Estimates for ideal, clean interfaces

the Fe2P-structured Pd2Si(0001)/Pb(001) interface was studied in estimated r²SCAN+rVV10 (remark: this method has passed no lab check, and failed one on pairs that react), where its work of separation equals 1.84 J/m².
Within estimated r²SCAN+rVV10, WB2(0001) (P6_3/mmc) on Ca4As2O(103) (I4/mmm) (remark: this method failed a lab check: work of separation) is found to have a work of separation of 2.45 J/m².
Within estimated r²SCAN+rVV10, Ca3VN3(100) (Cmcm) on ZrO2(100) (Pca2_1) is found to have a work of separation of 1.4 J/m².
I4/mmm Gd2BiO2(001) on Im-3m Mo(111) was studied in estimated r²SCAN+rVV10, where its work of separation equals 3.08 J/m².
Within estimated r²SCAN+rVV10, Mo3Si(110) (Pm-3n) on Ni3Sn4(20-1) (C2/m) is found to have a work of separation of 3.66 J/m².
Within estimated r²SCAN+rVV10, Cmcm VB(010) on I-42d MgSiAs2(101) (remark: this method failed a lab check: work of separation) is found to have a work of separation of 2.89 J/m².
Fm-3m LiI(100) on Fm-3m SrF2(111) was studied in estimated r²SCAN+rVV10, where its work of separation equals 0.35 J/m².
Ba3P4(010) (Fdd2) on SrF2(110) (Fm-3m) was studied in estimated r²SCAN+rVV10, where its work of separation equals 0.65 J/m².
Within estimated r²SCAN+rVV10, YOF(01-12) (R-3m) on SrIn2O4(100) (Pnma) is found to have a work of separation of 1.06 J/m².
Ge(110) (Fd-3m) on InGaO3(0001) (P6_3/mmc) was studied in estimated r²SCAN+rVV10, where its work of separation equals 1.56 J/m².
Within estimated r²SCAN+rVV10, PdSi(111) (Pnma) on LaZn5(10-10) (P6/mmm) is found to have a work of separation of 2.93 J/m².
LaPt2(111) (Fd-3m) on Os(10-11) (P6_3/mmc) was studied in estimated r²SCAN+rVV10, where its work of separation equals 3.97 J/m².
Pm-3m ErMg(110) on P63/mmc Tc(0001) was studied in estimated r²SCAN+rVV10, where its work of separation equals 3.43 J/m².
Within estimated r²SCAN+rVV10, CdP2(110) (Pna2_1) on AlGaN2(100) (Pmc2_1) [wurtzite (11-20)] is found to have a work of separation of 0.94 J/m².
Within estimated r²SCAN+rVV10, Cmcm SrSn(010) on P4/mmm NbRu(101) is found to have a work of separation of 2 J/m².
TiN(001) on TiO2(001) (brookite structure) was studied in estimated r²SCAN+rVV10 (remark: this method failed a lab check: a work of adhesion's change between two substrates), where its work of separation equals 1.41 J/m².
Mo(100) (Im-3m) on SrPd5(0001) (P6/mmm) was studied in estimated r²SCAN+rVV10, where its work of separation equals 4.37 J/m².
Within estimated r²SCAN+rVV10, PdCoO2(0001) (R-3m) on AgInSe2(101) (I-42d) (remark: this method failed a lab check: work of separation) is found to have a work of separation of 2.51 J/m².
Within estimated r²SCAN+rVV10, the Mg-ended aluminium diboride-structured MgB2(0001)/CuZn(110) interface (remark: this method has passed no lab check, and failed one on pairs that react) is found to have a work of separation of 2.43 J/m².
Within estimated r²SCAN+rVV10, P4/mbm Nb3B2(100) on F-43m AlSb(110) (remark: this method failed a lab check: work of separation) is found to have a work of separation of 2.88 J/m².
Within estimated r²SCAN+rVV10, ScSi(001) (Cmcm) on ZrRu(100) (Pm-3m) is found to have a work of separation of 3.75 J/m².
Cu(111) on Si-ended CoSi(111) (FeSi structure) was studied in estimated r²SCAN+rVV10 (remark: this method has passed no lab check, and failed one on pairs that react), where its work of separation equals 3.19 J/m².
Within estimated r²SCAN+rVV10, CuS(0001) (P6_3/mmc) on TaN(11-20) (P-6m2) is found to have a work of separation of 2.59 J/m².
Within estimated r²SCAN+rVV10, NdCd(100) (Pm-3m) on Cu3Au(100) (Pm-3m) is found to have a work of separation of 3.19 J/m².
Within estimated r²SCAN+rVV10, CoGa(110) (Pm-3m) on FeAs2(010) (Pnnm) (remark: this method failed a lab check: work of separation) is found to have a work of separation of 1.92 J/m².
R-3m BaSiF6(11-20) on F-43m AlAs(110) was studied in estimated r²SCAN+rVV10, where its work of separation equals 0.27 J/m².
FeNi(101) (P4/mmm) on BaSnO3(100) (Pm-3m) was studied in estimated r²SCAN+rVV10 (remark: this method failed a lab check: work of separation), where its work of separation equals 2.2 J/m².
TaTe2(20-1) (C2/m) on PbSb2O6(11-20) (P-31m) was studied in estimated r²SCAN+rVV10 (remark: this method failed a lab check: work of separation), where its work of separation equals 0.32 J/m².
Cmce LaOS(110) on Pn-3m Cu2O(111) was studied in estimated r²SCAN+rVV10, where its work of separation equals 1.21 J/m².
Within estimated r²SCAN+rVV10, MoB2(01-12) (R-3m) on Nb2Se(100) (C2/m) is found to have a work of separation of 2.76 J/m².
NaTlO2(10-14) (R-3m) on CdAs2O6(10-10) (P-31m) was studied in estimated r²SCAN+rVV10, where its work of separation equals 1.03 J/m².
Ag(100) (Fm-3m) on Sr2NI(11-20) (R-3m) was studied in estimated r²SCAN+rVV10 (remark: this method failed a lab check: work of separation), where its work of separation equals 0.85 J/m².